Approximate values: calculated results with some random noise added.

For the v_Zn-Ga_Zn associate in wurtzite ZnO (P6₃mc, no. 186), the lowest energy found at a separation of 4.56 Å relative to the nearest-neighbor pair (charge state -1) expected from approximate r2SCAN meta-GGA is about 0.5 eV.
Approximate r2SCAN meta-GGA puts the lowest energy found at a separation of 4.24 Å relative to the nearest-neighbor pair (charge state 0) for the N_O-F_O associate in cubic Sc₂O₃ at about 0.0 eV.
Within the approximate r2SCAN meta-GGA approximation, the lowest energy found at a separation of 4.5 Å relative to the nearest-neighbor pair (charge state 0) for the Ca_Ga-C_Ga associate in hexagonal GaN takes the value 1.15 eV.
The lowest energy found at a separation of 3.43 Å relative to the nearest-neighbor pair (charge state +1) that approximate r2SCAN meta-GGA assigns to the Ga_Al-Cl_O associate in α-Al₂O₃ (R3̄c, no. 167) is about 0.16 eV.
Turning to the Ga_Al-C_N associate in wurtzite AlN (P6₃mc, no. 186), the approximate r2SCAN meta-GGA lowest energy found at a separation of 3.64 Å relative to the nearest-neighbor pair (charge state -1) amounts to 0.26 eV.
Result for the Y_Zr-F_O associate in ZrSiO₄ (I4₁/amd, no. 141), approximate r2SCAN meta-GGA level, lowest energy found at a separation of 4.55 Å relative to the nearest-neighbor pair (charge state 0): about -0.06 eV.
When the O_N-B_Ga associate in wurtzite GaN (P6₃mc, no. 186) is treated with approximate r2SCAN meta-GGA, the lowest energy found at a separation of 3.74 Å relative to the nearest-neighbor pair (charge state +1) is 0.52 eV.
Method: approximate r2SCAN meta-GGA; property: lowest energy found at a separation of 4.01 Å relative to the nearest-neighbor pair (charge state +1); structure: the P_Ge-C_Ge associate in diamond-cubic Ge; value: -0.5 eV.
Applied to C on B's site next to O on N's site in BN (F-43m), approximate r2SCAN meta-GGA gives the lowest energy found at a separation of 2.99 Å relative to the nearest-neighbor pair (charge state +2) as about -1.1 eV.
With approximate r2SCAN meta-GGA, the lowest energy found at a separation of 4.36 Å relative to the nearest-neighbor pair (charge state 0) for Ge on Si's site next to Ti on Si's site in 4H-SiC (P63mc) is about 0.0 eV.
Q: What is the approximate r2SCAN meta-GGA lowest energy found at a separation of 4.31 Å relative to the nearest-neighbor pair (charge state +1) for the v_O-Ga_Zr associate in monoclinic ZrO₂? A: 0.9 eV.
The predicted lowest energy found at a separation of 4.91 Å relative to the nearest-neighbor pair (charge state +1) for the Ge_Zr-F_O associate in baddeleyite (ZrO₂), using approximate r2SCAN meta-GGA, is 0.13 eV.
The approximate r2SCAN meta-GGA value of the lowest energy found at a separation of 5.45 Å relative to the nearest-neighbor pair (charge state -2) for Al on Si's site next to Al on Si's site in diamond cubic Si (Fd-3m) is about -0.56 eV.
